Compound; Symmetry; Method; Result
SnZr2O6 (tin zirconium oxide); P-31m; ML-r2SCAN+U and HSE06; ion-clamped dielectric constant 4.33
CuMg2AlS4 (copper magnesium aluminum sulfide); Pmn2_1; ML-DFT (r2SCAN); high-frequency dielectric constant ε_∞ (r2SCAN) 4.73
NiAlCr4S8 (nickel aluminum chromium sulfide); Cm; ML-r2SCAN and HSE06; ion-clamped dielectric constant 8.3
Lu7In7Ga2SiO26; P63/mmc; ML-hybrid DFT (HSE06); ion-clamped dielectric constant 3.74
ordered CaSe0.5S0.5; R-3m; ML-hybrid DFT (HSE06); ion-clamped dielectric constant 4.74
Al2VO4; Pmmn; ML-hybrid DFT (HSE06); ion-clamped dielectric constant 3.58
Mg2VO4; Cm; ML-DFT (r2SCAN); high-frequency dielectric constant ε_∞ (r2SCAN) 4.53
Ba2Hf3Zn6RuO16; I-42m; ML-DFT (r2SCAN); ion-clamped dielectric constant 4.62
Sr4SnAs4 (strontium tin arsenide); Cm; ML-DFT (r2SCAN); high-frequency dielectric constant ε_∞ (r2SCAN) 8.9
Na2RuO3 (sodium ruthenium oxide); C2/c; ML-PBE0; ion-clamped dielectric constant 4.71
Gd2NiRuO6; P21/c; ML-hybrid DFT (HSE06); ion-clamped dielectric constant 5.42
Y2ReInO6 (yttrium rhenium indium oxide); P2_1/c; ML-hybrid DFT (HSE06); ion-clamped dielectric constant 4.86